# Properties predicted by machine learning for real and hypothetical materials (not simulated directly)

Within ML-RPBE, the orthorhombic Gd3Zn11 (123) surface (Immm) is found to have a DFT (RPBE) adsorption energy for N* of -0.8 eV.